These calculated values have been blurred a little, so none is exact

Formula, Space group, System, Method, Remark, Result
quartz-type GeO2, -, H_i-H_i complex, approximate HSE06, -, charge-conserving binding energy for H_i(+1) + H_i(+1) → H_i–H_i(+2) -0.99 eV
HfO2, Pca21, "extra, interstitial O atom next to an O atom at an interstitial site", approximate HSE06, O_i–O_i(-4) may not be converged, thermodynamic charge transition level (-2/-4) from the valence band 1.97 eV
C, Fd-3m, O-on-C substitution immediately neighbouring As substituting for C, approximate HSE06, -, transition level above valence band (+2/+1) 1.13 eV
zinc-blende InP, -, sulfur replacing a phosphorus atom paired with a vacancy on the phosphorus site, approximate HSE06, the host may rearrange around S_P–v_P(0), binding energy with pair and constituents neutral 0.94 eV
diamond cubic Si, Fd-3m, Sb_Si substitutional defect next to Se occupying one Si site, approximate HSE06, -, binding energy (positive if they attract) (Sb_Si(+1) + Se_Si(0) → Sb_Si–Se_Si(+1)) 1.06 eV
alpha-Al2O3, -, interstitial O beside a Ga_Al substitution, approximate HSE06, some electrons of Ga_Al–O_i(-4) may be the host's own; Ga_Al–O_i(-4) may not be converged, ε(-2/-4) measured down from the conduction band edge 0.71 eV
wurtzite AlN, -, oxygen on the nitrogen site paired with a titanium atom occupying an aluminum site, approximate HSE06, -, fixed-charge binding energy (q = +1) 0.4 eV
β-Ga2O3, -, first-neighbour pair formed by a single S atom replacing O and the Ge_Ga substitutional defect, approximate HSE06, -, binding energy (positive if they attract) (Fermi level at the conduction band's bottom) -0.04 eV
"Hf0.5Zr0.5O2 in hafnia's polar orthorhombic form, with Hf and Zr in alternate (001) planes", -, Sc at a site normally held by Hf with a single Ga atom replacing Hf as its nearest neighbour, approximate HSE06, the host may rearrange around Ga_Hf–Sc_Hf(0), binding energy (positive if they attract) (between neutral defects) 0.87 eV
LiTaO3, -, "interstitial P atoms carrying total charge +3, rhombohedral", approximate r2SCAN, -, rate-limiting migration barrier (within the (0 0 1) plane) 4.07 eV
α-quartz SiO2, P3221, nearest-neighbor pair of sulfur in place of one oxygen atom and aluminum substituting for silicon, approximate HSE06, Al_Si–S_O(+3) may not be converged; S_O(+2) may not be converged; the host may rearrange around S_O(+2), charge-conserving binding energy for Al_Si(+1) + S_O(+2) → Al_Si–S_O(+3) 4.29 eV
4H-SiC, P63mc, O on C's site next to O on C's site, approximate HSE06, -, binding energy (positive if they attract) (between neutral defects) 1.78 eV
GaAs, F-43m, "vacancy-mediated zirconium diffusion, zinc-blende, on Ga's site, paired with a vacancy of Ga, charge -2", approximate r2SCAN, -, migration energy (in all three dimensions) 1.96 eV
rock-salt MgO, -, Li on Mg's site next to Li on Mg's site, approximate HSE06, -, neutral-state association energy 0.81 eV
InGaZnO4, P2/m, "N in place of one O atom paired with an In vacancy, an ordered alloy", approximate HSE06, the host may rearrange around v_In(0), stabilization energy of the pair in N_O(0) + v_In(0) → N_O–v_In(0) 3.03 eV
beta-Si3N4, P63/m, vacant N site immediately neighbouring substitutional Mg on the Si site, approximate HSE06, -, reaction energy gain for Mg_Si(0) + v_N(+1) → Mg_Si–v_N(+1) 3.64 eV
Ge, -, "vacancy-assisted Se on Ge sites (with V_Ge) [-2], diamond-cubic", approximate r2SCAN, -, migration barrier (in all three dimensions) 1.56 eV
anatase TiO2, -, O vacancy with the Y_Ti substitutional defect as its nearest neighbour, approximate HSE06, -, reaction energy gain for Y_Ti(0) + v_O(+2) → Y_Ti–v_O(+2) -0.29 eV
molybdenite (MoS2), P63/mmc, F-on-S substitution paired with the N_S substitutional defect at nearest-neighbour distance, approximate HSE06, -, fixed-charge binding energy for F_S(0) + N_S(-1) → F_S–N_S(-1) 0.31 eV
ordered zinc-blende GeSi, F-43m, "diffusion of interstitial vanadium, q = +2, unpaired electrons: 3", approximate DFT-HSE06, -, three-dimensional migration energy 1.89 eV
baddeleyite (ZrO2), -, yttrium in place of one zirconium atom beside a carbon atom occupying an oxygen site, approximate HSE06, C_O–Y_Zr(+5) may not be converged, ε(+5/+3) above the valence band maximum 2.73 eV
2H-WSe2, P63/mmc, vacancy left by a missing W atom in the first coordination shell of N substituting for Se, approximate HSE06, -, ε(-1/-2) − E_V 0.9 eV
zinc-blende ZnTe, -, vacancy of Zn next to interstitial H, approximate HSE06, -, binding energy (positive if they attract) (between neutral defects) 2.76 eV
alpha-GaN, -, Ga vacancy beside Sn on the Ga site, approximate HSE06, -, position of the -1/-2 level above the VBM 2.17 eV